ML-DFT-r2SCAN gives the (001) surface of Gd2Mn2O5S2 (I4/mmm) an electron work function of 6.10 eV.
ML-DFT-r2SCAN predicts that amorphous Zr71N14Lu8Hf7 oxide (remark: a learned potential made the glass) has a static relative permittivity εr of 21.9.
ML-r2SCAN+U+rVV10 predicts that CaCdCl4 (P2/m) has a hole effective mass of 2.43 m₀.
ML-DFT-r2SCAN gives Ru3Ta on amorphous SiO2 (remark: a learned potential made the glass) a work per unit area to separate the interface without relaxation of 1.16 J m⁻².
ML-HSE06 with spin–orbit coupling gives Al0.25Ga0.75As/GaAs0.5625P0.4375 on GaAs0.8125P0.1875(001) (remark: this method failed a lab check) a ΔEv (Al0.25Ga0.75As relative to GaAs0.5625P0.4375) of 0.05 eV.
ML-DFT-r2SCAN predicts that CaAl2Ti2O8 (P21) has a static k value of 10.6.
ML-r2SCAN+rVV10 gives ordered BiSb0.5As1.5 (P-3m1) a rigidity modulus of 34.2 GPa.
ML-DFT-r2SCAN gives Sr2ZnBe2 (C2/m) an estimated electronic band gap of 0.00 eV.
ML-r2SCAN+rVV10 with HSE06 band edges gives P42/nmc ZrO2(101) on Fm-3m Na2Se(111) a ΔEv (ZrO2 relative to Na2Se) of -2.65 eV.
ML-r2SCAN+rVV10 predicts that Sc2Pd5Bi3 (Pc) has a bulk modulus B0 of 107 GPa.
ML-r2SCAN with HSE06's shift gives amorphous Al24.4Ga13.6B2O60 (remark: a learned potential made the glass; this method failed a lab check) an estimated Tauc gap of 4.42 eV.
ML-DFT-r2SCAN gives Y2SrSbSi (C2) an estimated electronic band gap of 0.00 eV.
ML-r2SCAN+U predicts that LiV(CS3)2 (P-1) (for T = 300 K) has an isotope-pure lattice thermal conductivity (LTC) of 2.02 W/m·K.
ML-DFT-r2SCAN predicts that SrNb3FeSiSn4 (I-4m2) has an estimated electronic band gap of 0.00 eV.
ML-DFT-r2SCAN predicts that ZnAl2SnSb4 (Cmcm) has an estimated electronic band gap of 0.00 eV.
ML-DFT-r2SCAN gives the Cu2TiO4 (105) surface (I4/mmm) an electron work function of 5.81 eV.